Estimates for ideal, clean interfaces

NbGe2(10-10) (P6222) deposited on InP(110) (F-43m); ML-estimated r²SCAN+rVV10 (remark: this method failed a lab check: work of separation); ideal work of separation (W_sep): 1.6 J/m^2
MoP(10-10) (P-6m2) deposited on PtGe(001) (Pnma); ML-estimated r²SCAN+rVV10; ideal work of separation (W_sep): 2 J/m^2
Ni(111) deposited on TiO2(110) (brookite type); ML-estimated r²SCAN+rVV10 (remark: this method failed a lab check: a work of adhesion's change between two substrates); separation work: 1.1 J/m^2
LaRh(010) (Cmcm) deposited on Sr3As4(110) (Fdd2); ML-estimated r²SCAN+rVV10 (remark: this method failed a lab check: work of separation); ideal work of separation (W_sep): 1.2 J/m^2
Nb(110) (Im-3m) deposited on CuBS2(101) (I-42d); ML-estimated r²SCAN+rVV10 (remark: this method failed a lab check: work of separation); ideal work of separation (W_sep): 2.8 J/m^2
Rh(001) on Zr-ended Zr2SnC(0001) (211 MAX structure); ML-estimated r²SCAN+rVV10 (remark: this method has passed no lab check, and failed one on pairs that react); separation work: 5.6 J/m^2
Cr(100) (Im-3m) deposited on WC(10-11) (P-6m2); ML-estimated r²SCAN+rVV10; ideal work of separation (W_sep): 4.5 J/m^2
HfB2(10-11) (P6/mmm) deposited on ScAl3(100) (Pm-3m); ML-estimated r²SCAN+rVV10; ideal work of separation (W_sep): 3.1 J/m^2
SrO(100) (Fm-3m) deposited on SrHfO3(010) (Pnma); ML-estimated r²SCAN+rVV10; ideal work of separation (W_sep): 1.2 J/m^2
P42/mnm SnO2(110) on Pa-3 MgTe2(110); ML-estimated r²SCAN+rVV10; ideal work of separation (W_sep): 1.5 J/m^2
Pm-3n Mo3Ge(111) on Im-3m Fe(110); ML-estimated r²SCAN+rVV10; ideal work of separation (W_sep): 4.5 J/m^2
Pm-3m ZrRh3(110) on F-43m GaAs(100); ML-estimated r²SCAN+rVV10 (remark: this method failed a lab check: work of separation); ideal work of separation (W_sep): 3.3 J/m^2
TiRe(110) (Pm-3m) deposited on TaNi3(010) (Pmmn); ML-estimated r²SCAN+rVV10; ideal work of separation (W_sep): 5.2 J/m^2
P21/m NbSe3(001) on Pm-3m CoAl(110); ML-estimated r²SCAN+rVV10; ideal work of separation (W_sep): 1.7 J/m^2
Au(111) (Fm-3m) deposited on TiGa3(001) (I4/mmm); ML-estimated r²SCAN+rVV10; ideal work of separation (W_sep): 2.8 J/m^2
RbN3(001) (I4/mcm) deposited on PbSe(100) (Fm-3m); ML-estimated r²SCAN+rVV10; ideal work of separation (W_sep): 0.3 J/m^2